# ML estimates for real and hypothetical materials (not calculations)

ML-r²SCAN+rVV10 run on amorphous Ga19Co16Se65 (remark: a learned potential made the glass) finished: density ρ = 4.84 g/cm3
ML-r²SCAN+rVV10 run on amorphous Sb37Ge13Se42Te8 (remark: a learned potential made the glass) finished: density ρ = 5.28 g/cm3
ML-r²SCAN+rVV10 run on amorphous Sc39Fe31Si18Ga12 oxide (remark: a learned potential made the glass) finished: density ρ = 3.99 g/cm3
ML-r²SCAN+rVV10 run on non-crystalline zirconium tungsten lead oxide (Zr0.52W0.31Pb0.17O2.14) (remark: a learned potential made the glass) finished: density ρ = 6.18 g/cm3
ML-r²SCAN+rVV10 run on amorphous Nb89Ni6Si5 oxide (remark: a learned potential made the glass) finished: density ρ = 4.09 g/cm3
ML-r²SCAN+rVV10 run on non-crystalline Zr20.7Ti8.3Sc7.2O53.6N10.2 (remark: a learned potential made the glass) finished: density ρ = 4.94 g/cm3
ML-r²SCAN+rVV10 run on non-crystalline aluminum calcium oxide (Al0.71Ca0.29O1.355) (remark: a learned potential made the glass) finished: density ρ = 2.97 g/cm3
ML-r²SCAN+rVV10 run on amorphous Sr47Ta42N11 oxynitride with 16% N (remark: a learned potential made the glass) finished: density ρ = 6.22 g/cm3